Ba2Ta5O9 (P4/mmm), Ba–Ta antisite pair, charge: 0 | ML-DFT-r2SCAN | energy to exchange two nearby atoms 8.18 eV
Li2PdSnSe4 (I-42m) | ML-DFT-r2SCAN | predicted band gap 0.28 eV
Zr2N2Se (P63/mmc) | ML-G0W0 with spin-orbit coupling | predicted band gap 1.22 eV
amorphous Zr54Ni16N30 | ML-DFT-r2SCAN (remark: a learned potential made the glass; the modulus is about 15% above a fully relaxed glass's) | Young's modulus 144 GPa
SiPtAu2 (Pmmn), (101) surface | ML-DFT-r2SCAN | surface energy 0.93 J/m²
Ca2ZrO4 (I4/mmm) | ML-DFT-r2SCAN | static dielectric constant 62.3
Ag2ZnSnTe4 (I-4), aluminum substitutional on zinc (Al_Zn) | ML-DFT-HSE06 (remark: further charges may be stable) | transition level above valence band (+1/0) 0.89 eV
film of Pd(111) on NbB(111) (CrB structure) | ML-r²SCAN+rVV10 (remark: this method failed a lab check) | work of separation 4.52 J/m²
ScAl2 (P-3m1) | ML-DFT-r2SCAN | formation energy -0.45 eV per atom
amorphous Sn0.6Be0.4O1.6 on 4H-SiC | ML-r²SCAN with hybrid band edges (remark: a learned potential made the glass; this method failed a lab check) | electron barrier -1.45 eV
BaMg2Ti2O7 (Pc) | ML-DFT-r2SCAN | mean electron effective mass 2.58 electron masses
Nd2Se3 (P21/c), (021) surface | ML-r²SCAN+rVV10 | surface energy 0.75 J/m²
Y2Ni2Sn (Pbcn) | ML-DFT-r2SCAN | shear modulus 35.4 GPa
Dy3Rh2Ga3 (P-62m), (10-10) surface | ML-DFT-r2SCAN | adsorption energy of S by r2SCAN -2.86 eV
Ta2Ni3S8 (Pbam), (010) surface plane, from the bulk band edges | ML-DFT-r2SCAN | ionization potential 5.84 eV
BaRh (P63/mmc) | ML-r²SCAN+rVV10 | formation energy -0.21 eV per atom
Sm8Ge4O14Te5Se (I41/amd) | ML-r²SCANh | static dielectric constant 19.5
WRe2N (P-6m2), (11-20) surface plane | ML-DFT-r2SCAN | work function 4.79 eV
amorphous Hf67Sr19La14 oxide | ML-r²SCAN+rVV10 (remark: a learned potential made the glass) | Young's modulus 109 GPa
RuAl(110) on NiSi(011) (MnP structure) | ML-r²SCAN+rVV10 (remark: this method failed a lab check) | work of separation 3.64 J/m²
Ir9Pt12Fe2Zn4 (P-31m) | ML-DFT (LDA) | shear modulus 119 GPa
SrY2S4 (Pnma), Cl on S's site | ML-r²SCAN with HSE06 band edges (remark: further charges may be stable) | transition level above valence band (+1/0) 2.66 eV
Sr4Ni (Cmcm) | ML-DFT-r2SCAN | predicted band gap 0.00 eV
Sr3Ga4O9 (R32) | ML-DFT-r2SCAN | static dielectric constant 12.8